Estimates, from a fitted model

Columns: ML-estimated high-frequency dielectric constant; ML-estimated energy gap [electron-volts]; ML-estimated thermal conductivity λ [W m⁻¹ K⁻¹]
SrGaAsO is 6.9 1.8 3.6
MgSm2S4 is 5.4 2.8 2.2
TaPTeSe2 (R-3m) is 14 0.61 1.4
Ca5Ga8W3O26 is 3.6 4.0 1.8
Sr2Mg2Al12O22 is 2.6 6.6 3.9
CaNi3Ti4O12 is 5.6 2.2 2.9
Sr2CdSbP is 9 1.1 1.1
CdSH8N4 is 3.2 3.6 1.5
GaO2Tl is 4.6 3.2 2.6
Cu3NiO4 is 6.5 1.5 6.2
tantalum pentaiodide (TaI5) is 6.6 1.3 0.69
cupric iodide (CuI2) is 6.9 1.5 1.5
DyCd0.08Zn0.92AgP2 is 13 0.9 2.0
SrCu4Mo4P2O18 is 4.5 1.5 1.7
Mg0.98Fe0.02O is 3.0 5.5 25
Zn0.89Ga0.45S0.55P0.11 is 8.0 2.0 1.8
Hf3Fe2N3Cl9 is 3.9 2.3 2.1
Ca3Fe3Sb3WO18 is 4.3 2.3 3.5
LiCdF3 is 2.2 6.8 2.6
LiNbSiO5 is 3.7 4.4 3.3
DyCl2.25Br0.75 is 3.3 5.5 1.1
CuIn1.84Ga0.16S3.5 is 6.9 1.5 2.2
SnBrN is 5.0 2.2 6.8
CuTi2O4 is 6.3 1.1 2.5